At the ML-r2SCAN+rVV10 level, ordered Bi₃Te₁.₅Se₁.₅As (space group R3̄, no. 148) shows an estimated electronic band gap of 0.43 eV.